Approximate values from a learned model for materials that may not exist:

[ML-HSE06 hybrid DFT] non-crystalline Se61Te23Ge16 (remark: a learned potential made the glass): predicted band gap excluding tail states = 1.89 eV
[ML-r2SCAN meta-GGA] non-crystalline Ta2O5-doped GeO2 (5.8 mol% Ta2O5) (remark: a learned potential made the glass): predicted gap with tail states = 3.87 eV
[ML-r2SCAN meta-GGA] non-crystalline Si0.68Al0.2Ta0.12O1.33N0.42 (remark: a learned potential made the glass): predicted gap with tail states = 2.84 eV
[ML-HSE06 hybrid DFT] non-crystalline Al2O3-SiO2 (26.1 mol% SiO2, balance Al2O3) (remark: a learned potential made the glass): predicted gap with tail states = 5.35 eV
[ML-HSE06 hybrid DFT] non-crystalline Al0.48Si0.47Sr0.05ON0.47 (remark: a learned potential made the glass): predicted gap with tail states = 4.36 eV
[ML-HSE06 hybrid DFT] amorphous Ga33Si25Te35Se7 (remark: a learned potential made the glass): predicted band gap excluding tail states = 1.85 eV
[ML-HSE06 hybrid DFT] non-crystalline Sb42As23Se16Ga13S6 (remark: a learned potential made the glass): predicted band gap excluding tail states = 1.45 eV
[ML-r2SCAN meta-GGA] non-crystalline Al2O3-doped SiO2 (8.7 mol% Al2O3) (remark: a learned potential made the glass): predicted gap with tail states = 5.05 eV